Estimates from a network trained on simulations for materials that may not exist:

| Crystal | Space group | System | Method | Remark | Result |
|---|---|---|---|---|---|
| C13H19ClINO | P-1 | - | ML-DFT (r2SCAN) | - | static dielectric constant 4.08 |
| glassy Hf–Al–Se (46 at.% Hf, 16 at.% Al and 38 at.% Se) | - | - | ML-r2SCAN+rVV10 | a learned potential made the glass | formation energy -0.95 eV/atom |
| I-42m Zr3GeO8(101) on P-3m1 TiS2(0001) | - | - | ML-r2SCAN+rVV10 | this method failed a lab check | work of separation 0.51 J/m² |
| Amm2 KNbO3(100) on Fd-3m Ge(110), fit 4 | - | - | ML-r2SCAN+rVV10 with HSE06 band edges | - | valence offset (film less substrate) -3.49 eV |
| Ba2CuTeO6 | C2/m | - | ML-hybrid DFT (HSE06) | - | electronic permittivity 3.94 |
| MgNbNiIr | F-43m | - | ML-DFT (r2SCAN) | - | plasma frequency 1.17 eV |
| bilayer Ba2PtSe6 | - | - | ML-r2SCAN+rVV10 | this method failed a lab check | work of separation 0.353 J/m² |
| Ba2Pd6AuB | R-3m | - | ML-DFT (r2SCAN) | - | plasma frequency 2.51 eV |
| yttrium borate (100)/zinc selenide (110) heterojunction | - | - | ML-r2SCAN+rVV10 with HSE06 band edges | - | valence offset (film less substrate) -2.56 eV |
| YLuO3/Ba0.5Sr0.5Hf0.25Ti0.75O3 interface on Ba0.5Pb0.5TiO3(001) | - | - | an ML model of a dielectric-dependent hybrid+SOC | this method failed a lab check | electron barrier from the first layer into the second -3.20 eV |
| silicon | I41/amd | dilute In dopant | ML-DFT (r2SCAN) | - | heat of solution from its element 1.51 eV |
| NiGa3As2Te2 | P-4m2 | (114) surface, from the bulk band edges | ML-hybrid DFT (HSE06) | - | ionization energy 5.11 eV |
| Na4HfTe4 | I-42m | - | ML-DFT (r2SCAN) | - | static dielectric constant 7.0 |
| ZrTiMo | P4/nmm | (101) surface | ML-DFT (r2SCAN) | - | work function 3.56 eV |
| Fr2SnCl6 | Fm-3m | (331) surface, from the bulk band edges | ML-hybrid DFT (HSE06) | - | ionization energy 8.04 eV |
| two-layer TaNiTe3 slab | - | - | ML-r2SCAN+rVV10 | this method failed a lab check | work of separation 0.351 J/m² |
| Sr2RuAgN | P4/mmm | - | ML-DFT (r2SCAN) | - | bulk modulus 70 GPa |
| BaNb13Al12Pt6W3 | R-3m | - | ML-DFT (r2SCAN) | - | phonon-limited resistivity at 300 K 66 μΩ cm |
| Zr2Ni2P3 | C2/m | (60-1) surface | ML-DFT (r2SCAN) | - | surface energy 1.23 J/m2 |
| Cu3Au (111)/MoSSe monolayer (Se side down) | - | - | ML-r2SCAN+rVV10 with HSE06 band edges | this method failed a lab check | electron barrier 0.76 eV |
| glassy Ge-Al-O-N (cation ratio Ge:Al = 92:8, N/(N+O) = 0.64) | - | - | ML-r2SCAN with HSE06's shift | a learned potential made the glass; this method failed a lab check | predicted Tauc gap 3.25 eV |
| Rb2CuCdF6 | P4/mmm | - | ML-DFT (r2SCAN) | - | mean electron effective mass 3.0 m_e |
| AcFeCuGe2 | I-4m2 | (001) surface | ML-DFT (r2SCAN) | - | surface energy 1.19 J/m2 |
| Hg0.4375Mg0.5625S0.375Se0.625/Hg0.375Cd0.625S0.875Te0.125 interface on InP(001) | - | - | ML-HSE06+SOC | this method failed a lab check | electron barrier from the first layer into the second -0.43 eV |
| MgAlSbSe2 | P3m1 | point defect N_Se, in the growth that favours it most | ML-r2SCAN+rVV10 with HSE06 band edges | further charges may be stable | formation energy with Fermi level in mid gap 1.86 eV |
| TcFe2Pd | P4/mmm | (111) surface | an ML model of the study of adsorption in HSE06+D4 (starting from r2SCAN's structures) | - | adsorption energy of H by HSE06+D4 -0.95 eV |
| C2H8B2Au6LiNO | Cmcm | - | ML-r2SCAN and r2SCAN+rVV10 | - | static dielectric constant 9.1 |
| Zr2Pd2GeTe | P-4m2 | - | ML-DFT (PBEsol) | - | predicted band gap 0.26 eV |
| TaMg3N4 | P63/mmc | (10-12) surface | ML-DFT (r2SCAN) | - | surface energy 1.41 J/m2 |
| Au2TaNbS4 | P-6m2 | - | ML-hybrid DFT (HSE06) | - | predicted band gap 0.09 eV |
| Ba2Lu10Hf11Sn3S42 | R-3 | - | ML-DFT (r2SCAN) | - | bulk modulus 42.8 GPa |
| HfSn3O8 | R3m | - | ML-r2SCAN+U | - | shear modulus 73 GPa |